Take the ML-estimated highest phonon frequency of the calcium gadolinium silicide CaGd3Si8 to be 423 cm^-1.
Take the ML-estimated highest optical mode frequency of the iridium sulfide IrS to be 10.7 THz.
RT ML-estimated highest optical mode frequency of K3EuBr6: 177 cm⁻¹
the potassium terbium oxide KTbO2, ML-estimated highest phonon frequency: 461 cm⁻¹ (RT)